Surrogate-model predictions

With surrogate HSE06, we obtain for a pair made of oxygen-site carbon and an iron interstitial defect (C_O–Fe_i) in monoclinic zirconium(IV) oxide [P2_1/c, #14] a pair binding energy (> 0 is attractive) for C_O[2-] + Fe_i[1+] → (C_O–Fe_i)[1-] of 1.22 eV. Calculations on Ag on Al's site next to F on As's site in zinc-blende AlAs [F-43m] with estimated HSE06 yield a pair binding energy (> 0 is attractive) for EF = Ev + Eg/2 of 2.21 eV. Calculations on a pair made of a hydrogen interstitial defect and an oxygen interstitial defect (H_i–O_i) in zinc blende ZnS [F-43m, #216] with ML-estimated HSE06 yield a pair binding energy (> 0 is attractive) for EF = Ev + Eg/2 of 1.29 eV. Calculations on a pair made of oxygen-site carbon and lanthanum-site scandium (CO–ScLa) in rhombohedral lanthanum aluminium oxide [R-3c, #167] with surrogate HSE06 yield a pair binding energy (> 0 is attractive) for C_O[0] + Sc_La[0] → (C_O–Sc_La)[0] of 0.45 eV. Calculations on a pair made of boron-site hafnium and antisite nitrogen on the boron sublattice (HfB–NB) in hexagonal boron nitride with ML-HSE06 yield a pair binding energy (> 0 is attractive) for Hf_B[1-] + N_B[0] → (Hf_B–N_B)[1-] of 2.39 eV. With ML-predicted HSE06, we obtain for a pair made of nitrogen-site carbon and aluminum-site strontium (CN–SrAl) in 2H-aluminium nitride a pair binding energy (> 0 is attractive) for p-type limit, EF = Ev of 2.95 eV. Calculations on Mn on In's site next to a vacancy of O in bixbyite In2O3 [Ia-3] with ML-estimated HSE06 yield a pair binding energy (> 0 is attractive) for Mn_In[0] + V_O[2+] → (Mn_In–V_O)[2+] of 0.37 eV. With ML-predicted HSE06, we obtain for a pair made of an iron interstitial defect and the silicon self-interstitial (Fe_i–Si_i) in diamond cubic elemental silicon [Fd-3m, #227] a pair binding energy (> 0 is attractive) for n-type limit, EF = Ec of 1.55 eV. With ML-predicted HSE06, we obtain for a pair made of a fluorine interstitial defect and a potassium interstitial defect (F_i–K_i) in alpha-quartz silicon(IV) oxide a pair binding energy (> 0 is attractive) for F_i[1-] + K_i[1-] → (F_i–K_i)[2-] of -0.13 eV. Calculations on Sn on Ga's site next to interstitial Fe in InGaZnO4 [P2/m] (an ordered alloy) with estimated HSE06 yield a pair binding energy (> 0 is attractive) for Sn_Ga[1+] + Fe_i[1+] → (Sn_Ga–Fe_i)[2+] of -0.42 eV. With estimated HSE06, we obtain for a pair made of germanium-site magnesium and germanium-site zinc (MgGe–ZnGe) in hexagonal germanium(IV) oxide a pair binding energy (> 0 is attractive) for Mg_Ge[0] + Zn_Ge[0] → (Mg_Ge–Zn_Ge)[0] of 2.03 eV. With estimated HSE06, we obtain for a pair made of silicon-site boron and hafnium-site tantalum (BSi–TaHf) in hafnon (hafnium(IV) silicate) a pair binding energy (> 0 is attractive) for B_Si[1+] + Ta_Hf[1+] → (B_Si–Ta_Hf)[2+] of -0.27 eV. Calculations on a pair made of zirconium-site gallium and zirconium-site yttrium (GaZr–YZr) in zirconium(IV) silicate [I4_1/amd, #141] with estimated HSE06 yield a pair binding energy (> 0 is attractive) for Ga_Zr[1+] + Y_Zr[0] → (Ga_Zr–Y_Zr)[1+] of 0.68 eV. Calculations on a pair made of carbon on a lattice site and a manganese interstitial defect (C_Ge–Mn_i) in alpha-germanium with ML-HSE06 yield a pair binding energy (> 0 is attractive) for C_Ge[0] + Mn_i[2+] → (C_Ge–Mn_i)[2+] of 0.12 eV. With ML-HSE06, we obtain for a pair made of sulfur-site carbon and tungsten-site molybdenum (CS–MoW) in tungstenite (tungsten(IV) sulfide) [P6_3/mmc, #194] a pair binding energy (> 0 is attractive) for p-type limit, EF = Ev of -0.06 eV. Calculations on Al on Zn's site next to As on O's site in wurtzite ZnO [P63mc] with estimated HSE06 yield a pair binding energy (> 0 is attractive) for Al_Zn[1+] + As_O[0] → (Al_Zn–As_O)[1+] of 0.05 eV. With ML-estimated HSE06, we obtain for a pair made of tin-site barium and tin-site carbon (BaSn–CSn) in alpha-tin(II) oxide [P4/nmm, #129] a pair binding energy (> 0 is attractive) for neutral pair from neutral constituents of 0.72 eV. Calculations on a pair made of gallium-site zirconium and a sodium interstitial defect (Zr_Ga–Na_i) in monoclinic gallium sesquioxide with ML-predicted HSE06 yield a pair binding energy (> 0 is attractive) for Zr_Ga[1+] + Na_i[1+] → (Zr_Ga–Na_i)[2+] of -0.34 eV. Calculations on a pair made of oxygen-site nitrogen and oxygen-site nitrogen (NO–NO) in monoclinic hafnium(IV) oxide [P2_1/c, #14] with surrogate HSE06 yield a pair binding energy (> 0 is attractive) for N_O[1+] + N_O[2+] → (N_O–N_O)[3+] of 3.45 eV. With estimated HSE06, we obtain for a pair made of arsenic-site fluorine and indium-site germanium (FAs–GeIn) in CuAu-I ordered As2GaIn (ordered alloy phase) a pair binding energy (> 0 is attractive) for F_As[0] + Ge_In[1+] + 2 e⁻ → (F_As–Ge_In)[1-] of 0.6 eV. Calculations on a pair made of calcium-site cadmium and calcium-site niobium (CdCa–NbCa) in fluorite calcium difluoride with estimated HSE06 yield a pair binding energy (> 0 is attractive) for Cd_Ca[1-] + Nb_Ca[0] → (Cd_Ca–Nb_Ca)[1-] of 0.87 eV. With surrogate HSE06, we obtain for a pair made of nitrogen on a lattice site and a potassium interstitial defect (N_C–K_i) in diamond (carbon) a pair binding energy (> 0 is attractive) for neutral pair from neutral constituents of 3.38 eV. Calculations on a pair made of silicon-site boron and silicon-site magnesium (BSi–MgSi) in 3C-carborundum [F-43m, #216] with surrogate HSE06 yield a pair binding energy (> 0 is attractive) for B_Si[0] + Mg_Si[1+] → (B_Si–Mg_Si)[1+] of 0.77 eV. With surrogate HSE06, we obtain for a pair made of hafnium-site lutetium and hafnium-site yttrium (LuHf–YHf) in hafnium zirconate [Pc, #7] (ordered alloy phase) a pair binding energy (> 0 is attractive) for Lu_Hf[1+] + Y_Hf[1+] → (Lu_Hf–Y_Hf)[2+] of 0.74 eV. With surrogate HSE06, we obtain for a pair made of tin-site manganese and oxygen-site silicon (MnSn–SiO) in rutile tin(IV) oxide [P4_2/mnm, #136] a pair binding energy (> 0 is attractive) for neutral pair from neutral constituents of 1.46 eV. With estimated HSE06, we obtain for a pair made of gallium-site rhenium and gallium-site tungsten (ReGa–WGa) in α-gallium mononitride a pair binding energy (> 0 is attractive) for neutral pair from neutral constituents of 1 eV. With ML-estimated HSE06, we obtain for a pair made of silicon-site boron and a nitrogen interstitial defect (B_Si–N_i) in zinc blende GeSi [F-43m, #216] (ordered alloy phase) a pair binding energy (> 0 is attractive) for B_Si[1-] + N_i[0] → (B_Si–N_i)[1-] of 0.44 eV. With ML-HSE06, we obtain for a pair made of a chlorine interstitial defect and the indium self-interstitial (Cl_i–In_i) in zinc blende indium monophosphide a pair binding energy (> 0 is attractive) for Cl_i[1+] + In_i[1+] → (Cl_i–In_i)[2+] of 0.78 eV. With ML-HSE06, we obtain for a pair made of antisite molybdenum on the sulfur sublattice and an oxygen interstitial defect (Mo_S–O_i) in 2H-moly disulfide a pair binding energy (> 0 is attractive) for EF = Ev + Eg/2 of 0.27 eV. With ML-predicted HSE06, we obtain for a pair made of cadmium-site beryllium and a nitrogen interstitial defect (Be_Cd–N_i) in zinc blende cadmium(II) telluride [F-43m, #216] a pair binding energy (> 0 is attractive) for Be_Cd[0] + N_i[0] → (Be_Cd–N_i)[0] of 0.44 eV. With ML-HSE06, we obtain for Zn on Ga's site next to Zr on Ga's site in zinc-blende GaSb [F-43m] a pair binding energy (> 0 is attractive) for neutral pair from neutral constituents of 1 eV. Calculations on a pair made of oxygen-site carbon and a chromium interstitial defect (C_O–Cr_i) in B1 magnesium monoxide with surrogate HSE06 yield a pair binding energy (> 0 is attractive) for neutral pair from neutral constituents of 4.03 eV.